Surrogate-model predictions

Q: What does ML-r2SCAN+rVV10 give for the Au(111) (Fm-3m)/WSi2(101) (I4/mmm) interface?
A: The work of separation W_sep is 2.4 J/m².

Task: estimate the ML-r2SCAN+rVV10 result for the SrPd2(111) (Fd-3m)/Ti3Al(0001) (P63/mmc) interface.
Answer: work of separation W_sep 2.6 J/m²

Task: estimate the ML-r2SCAN+rVV10 result for the CuAu(110) (P4/mmm)/NaCl(110) (Fm-3m) interface (remark: this method failed a lab check: work of separation).
Answer: work of separation W_sep 0.6 J/m²

Task: estimate the ML-r2SCAN+rVV10 result for the Ga2Se3(010) (Cc)/CuGaS2(101) (I-42d) interface.
Answer: work of separation W_sep 0.5 J/m²

Q: What does ML-r2SCAN+rVV10 give for the GdTaO4(001) (P2/c)/InPO4(011) (Cmcm) interface?
A: The work of separation W_sep is 1.6 J/m².

Q: What does ML-r2SCAN+rVV10 give for the Zr5Te4(100) (I4/m)/MoO3(100) (Pnma) interface (remark: this method failed a lab check: work of separation)?
A: The work of separation W_sep is 1.5 J/m².

Q: What does ML-r2SCAN+rVV10 give for the PrOI(001) (P4/nmm)/TiO2(101) (I41/amd) interface?
A: The work of separation W_sep is 0.2 J/m².

Task: estimate the ML-r2SCAN+rVV10 result for C2/m Nb6C5(11-1) on P63/mmc Ti2InN(0001).
Answer: work of separation W_sep 4.2 J/m²

Q: What does ML-r2SCAN+rVV10 give for the B13C2(0001) (R-3m)/TaO2(101) (P42/mnm) interface?
A: The work of separation W_sep is 3.6 J/m².

Task: estimate the ML-r2SCAN+rVV10 result for the CuAu3(110) (Pm-3m)/Sb2Se3(100) (Pnma) interface (remark: this method failed a lab check: work of separation).
Answer: work of separation W_sep 1 J/m²

Q: What does ML-r2SCAN+rVV10 give for the Ca2Pt3O8(0001) (R-3m)/B6P(0001) (R-3m) interface?
A: The work of separation W_sep is 4.5 J/m².

Task: estimate the ML-r2SCAN+rVV10 result for the Ir(110) (Fm-3m)/Zr2Ni(211) (I4/mcm) interface.
Answer: work of separation W_sep 5.9 J/m²

Task: estimate the ML-r2SCAN+rVV10 result for Fm-3m Pt(100) on P4/nmm LaCuOSe(101) (remark: this method failed a lab check: work of separation).
Answer: work of separation W_sep 2 J/m²

Q: What does ML-r2SCAN+rVV10 give for P42/mnm IrO2(100) on Cmcm CaTi2O4(021)?
A: The work of separation W_sep is 5 J/m².

Q: What does ML-r2SCAN+rVV10 give for the LuMg(110) (Pm-3m)/VTc(110) (Pm-3m) interface?
A: The work of separation W_sep is 3.6 J/m².

Task: estimate the ML-r2SCAN+rVV10 result for P213 CoSi(111) on P63/mmc WS2(0001) (remark: this method failed a lab check: work of separation).
Answer: work of separation W_sep 1.4 J/m²